These calculated values have been blurred a little, so none is exact

wurtzite AlN, Be substituting for Al next to one Be atom in place of a host Al atom; approximate HSE06 (remark: the host may rearrange around Be_Al–Be_Al(+1)); defect-pair binding energy for Be_Al(0) + Be_Al(0) + h⁺ → Be_Al–Be_Al(+1) 1.16 eV
zinc-blende ZnSe (F-43m), nearest-neighbor pair of N substituting for Se and N in place of one Se atom; approximate HSE06; energy lowering upon pairing, N_Se(-1) + N_Se(-1) → N_Se–N_Se(-2) -0.25 eV
hafnon, HfSiO4, substitutional Al on the Si site next to the F_O substitutional defect; approximate HSE06; thermodynamic charge transition level (+1/0) from the valence band 0.04 eV
quartz (SiO2) (P3221), interstitial Li directly beside the B-on-Si substitution; approximate HSE06; binding energy (positive if they attract) (B_Si(0) + Li_i(+1) → B_Si–Li_i(+1)) 0.4 eV
4H-SiC, As substituting for Si and the S-on-C substitution side by side; approximate HSE06; equilibrium binding energy at the conduction band's bottom 0.74 eV
monoclinic HfO2, V_O vacancy beside an Y_Hf substitution; approximate HSE06; binding energy associated with Y_Hf(-1) + v_O(-1) → Y_Hf–v_O(-2) -0.25 eV
In0.5Ga0.5As, with In and Ga in alternate (001) planes (the real alloy is mostly random), O(i) carrying total charge 0; approximate r2SCAN; migration barrier (within the (0 0 1) plane) 1.99 eV
β-Ga2O3 (C2/m), nearest-neighbour pair of the N_O substitutional defect and substitutional S on the O site; approximate HSE06; ε(+3/+1) above the valence band maximum 1.29 eV
A-type La2O3, substitutional F on the O sublattice next to Zr substituting for La; approximate HSE06 (remark: a level of F_O–Zr_La(-2) may be missing); transition level above valence band (-1/-2) 5.01 eV
HfZrO4 (Pc), Al on Hf's site next to a vacancy of O, an ordered alloy; approximate HSE06; binding energy with pair and constituents neutral 3.82 eV
AlAs, vacancy-assisted Ga on Al sites (with V_Al) in the -3 charge state, zinc-blende; approximate r2SCAN; migration barrier (in all three dimensions) 1.52 eV
WS2 (P63/mmc), Mo_i carrying total charge +1, bulk 2H, unpaired electrons: 5; approximate r2SCAN (remark: r2SCAN's barrier changed by -0.10 eV from the smaller supercell to the larger, so it may not be converged in the cell's size); migration barrier (within the (0 0 1) plane) 0.88 eV